## BBO (space group Fd-3m, #227), Vac(O) defect
ML-r²SCAN with HSE06 band edges results
remark: further charges may be stable
(0/+1) thermodynamic transition level above the valence band edge: 3.63 eV

## Ga2SiSe (space group I-42d), Se on Si's site
ML-r²SCAN+rVV10 with HSE06 band edges results
remark: further charges may be stable
(0/+1) thermodynamic transition level above the valence band edge: 1.46 eV

## SrLaSbTe (space group R3m, #160), F(Te) defect
ML-HSE06 results
remark: further charges may be stable
(0/+1) thermodynamic transition level above the valence band edge: 0.89 eV

## Sn7TiO16 (space group Pbcn), interstitial Ti
ML-r²SCAN with HSE06 band edges results
remark: further charges may be stable
(0/+1) thermodynamic transition level above the valence band edge: 3.37 eV